Estimated by a model fitted to DFT

lithium niobate-type LiTaO3(11−20) covered by Pd(111) by ML-estimated r²SCAN+rVV10 (remark: this method failed a lab check: a work of adhesion's change between two substrates) → interfacial work of separation 1.16 J/m^2
film of cubic SrF2(110) on cubic CaSe(100) by ML-estimated r²SCAN+rVV10 → interfacial work of separation 0.48 J/m^2
film of cubic ScAs(100) on bcc V(100) by ML-estimated r²SCAN+rVV10 → interfacial work of separation 2.47 J/m^2
film of rock-salt MgO(100) on tetragonal AlInAs2(100) [zincblende (110)] by ML-estimated r²SCAN+rVV10 → interfacial work of separation 0.55 J/m^2
film of tetragonal V8N(110) on orthorhombic Cs2P3(111) by ML-estimated r²SCAN+rVV10 (remark: this method failed a lab check: work of separation) → interfacial work of separation 1.09 J/m^2
film of orthorhombic SrZnO2(001) on rhombohedral Ba2NF(0001) by ML-estimated r²SCAN+rVV10 → interfacial work of separation 1.34 J/m^2
Sr-terminated cubic perovskite-type SrVO3(001) covered by Cu(111) by ML-estimated r²SCAN+rVV10 (remark: this method has passed no lab check, and failed one on pairs that react) → interfacial work of separation 1.04 J/m^2
film of orthorhombic YGe(010) on AlB2-type ThNi2(10-10) by ML-estimated r²SCAN+rVV10 → interfacial work of separation 3.95 J/m^2
film of tetragonal V3B2(110) on perovskite PrScO3(001) by ML-estimated r²SCAN+rVV10 (remark: this method failed a lab check: work of separation) → interfacial work of separation 2.59 J/m^2
film of L10 MnPt(001) on hexagonal PtSn(10-10) by ML-estimated r²SCAN+rVV10 → interfacial work of separation 2.63 J/m^2
I41md NbP(001) on P-6m2 MoP(10-11) by ML-estimated r²SCAN+rVV10 → interfacial work of separation 4.34 J/m^2
film of bcc K(100) on monoclinic SrGeO3(11-1) by ML-estimated r²SCAN+rVV10 (remark: this method failed a lab check: work of separation) → interfacial work of separation 0.51 J/m^2
Pm-3m CuAu3(100) on Pm-3m ScPd3(100) by ML-estimated r²SCAN+rVV10 → interfacial work of separation 3.98 J/m^2
film of orthorhombic YGe3(010) on tetragonal TaMoN(001) by ML-estimated r²SCAN+rVV10 → interfacial work of separation 1.82 J/m^2
P4/mmm CuAu(001) on I4/mcm W2B(001) by ML-estimated r²SCAN+rVV10 → interfacial work of separation 4.85 J/m^2
film of α-Ta(110) on cubic HoTl(100) by ML-estimated r²SCAN+rVV10 → interfacial work of separation 3.21 J/m^2
P63/mmc NiSb(10-10) on Pm-3m TiRu(100) by ML-estimated r²SCAN+rVV10 → interfacial work of separation 2.83 J/m^2
R-3m Bi(0001) on Fd-3m LiGa(111) by ML-estimated r²SCAN+rVV10 → interfacial work of separation 0.56 J/m^2
film of γ′-Cu3Al(100) on rhombohedral Bi4Te3(10-14) by ML-estimated r²SCAN+rVV10 (remark: this method failed a lab check: work of separation) → interfacial work of separation 1.26 J/m^2
film of orthorhombic CrB(010) on hexagonal TiB2(10-12) by ML-estimated r²SCAN+rVV10 → interfacial work of separation 4.35 J/m^2
P4/mmm FeNi(101) on Pm-3n Mo3Si(100) by ML-estimated r²SCAN+rVV10 → interfacial work of separation 4.39 J/m^2
film of rock-salt GdSb(100) on rhombohedral Ga2O3(10-11) by ML-estimated r²SCAN+rVV10 (remark: this method failed a lab check: work of separation) → interfacial work of separation 2.03 J/m^2
film of tetragonal Ti5Se4(100) on cubic PbS(110) by ML-estimated r²SCAN+rVV10 (remark: this method failed a lab check: work of separation) → interfacial work of separation 0.46 J/m^2
film of cubic V3Ge(110) on cubic ZrOS(110) by ML-estimated r²SCAN+rVV10 (remark: this method failed a lab check: work of separation) → interfacial work of separation 2.68 J/m^2
film of cubic V3Si(110) on fluorite-type NiSi2(110) by ML-estimated r²SCAN+rVV10 → interfacial work of separation 4.43 J/m^2
Pnnm FeSe2(101) on P4/nmm LaSF(101) by ML-estimated r²SCAN+rVV10 → interfacial work of separation 0.97 J/m^2
film of tetragonal WSi2(001) on trigonal Ni2In3(0001) by ML-estimated r²SCAN+rVV10 → interfacial work of separation 2.09 J/m^2
film of trigonal Sc2C(0001) on bcc Cr(110) by ML-estimated r²SCAN+rVV10 → interfacial work of separation 2.84 J/m^2
film of trigonal IrGe4(10-10) on fcc Pt(100) by ML-estimated r²SCAN+rVV10 → interfacial work of separation 3.78 J/m^2
P-3m1 PtTe2(0001) on P-6m2 NbN(10-10) by ML-estimated r²SCAN+rVV10 → interfacial work of separation 0.47 J/m^2
Fm-3m Au(100) on Pm-3m HoTl(110) by ML-estimated r²SCAN+rVV10 → interfacial work of separation 2.75 J/m^2
film of α-Ti3SiC2(0001) on rhombohedral KHoS2(0001) by ML-estimated r²SCAN+rVV10 (remark: this method failed a lab check: work of separation) → interfacial work of separation 0.43 J/m^2